Estimates, from a fitted model

Columns: ML-estimated volume per atom [Å³]; ML-estimated elastic modulus E [GPa]; ML-estimated formation enthalpy [eV atom⁻¹]; ML-estimated coefficient of thermal conductivity [W/mK]; ML-estimated characteristic Debye temperature [kelvin]
NaSbClF3: 18.38 27.7 -2.30 0.76 219
NaBS4Cl4O12: 17.39 19.0 -1.41 1.54 236
V4Ba6Se11O5: 25.3 37.7 -1.95 0.74 185
SmKSiS4: 25.0 38.6 -1.66 1.19 239
Rb2SeBr6: 32.4 19.9 -1.03 0.56 138
Na2.94Rb0.06AlSe3: 25.9 27.0 -1.30 1.00 213
CuCeN2: 12.97 181 -1.01 8.7 412
V4As3H3O15: 11.63 84 -1.84 2.23 403
FeS2C2N2H8O4: 11.64 23.0 -0.70 1.63 291
YPbCe: 31.2 72 -0.65 1.84 184
CoSrNa2GeSe5: 25.4 40.5 -1.03 0.85 208
Zn2BiFeP2Se10: 25.1 39.7 -0.40 1.12 191
HgCuSO: 17.94 47.4 -0.44 1.77 177
K2IrH6C2SeO13: 11.97 29.4 -1.24 1.20 267
Sc0.95Ga0.05TaO4: 11.50 226 -3.48 4.19 508
C4H7Li9: 9.39 56 -0.28 4.60 620
Be3La4BaSi4O18: 12.41 165 -3.51 3.67 515
Ta3LaMg2O11: 12.18 201 -3.24 1.71 442
SmRhGd (space group Pnma): 25.1 52 -0.61 6.5 168
CoCeP2: 17.40 174 -1.16 6.4 393
H8C4NBr3O (space group Cc): 13.06 12.0 -0.31 1.01 197
Ni5B2PtO10: 9.41 189 -1.57 4.87 511
Au5Eu2F21: 15.33 31.6 -1.94 1.34 171
Rb0.6Cs0.4Br2: 39.1 11.3 -1.37 0.427 105
NiV3Sc2: 16.51 91 -0.14 8.4 333
Ba0.2Sr0.8MnO3: 12.10 170 -2.58 2.60 470
RbEr2Cl5: 28.0 32.5 -2.36 3.56 183
Zr8Cr4Tb: 20.3 79 -0.04 3.98 240
AlSiH9C3Br2O: 13.44 15.0 -0.58 1.85 233
CrPrSi3: 16.93 172 -0.54 4.86 376
Ca2Ge3O9Pb: 13.33 98 -2.28 1.72 374
Sr2FeOsS6: 21.1 66 -1.19 1.29 258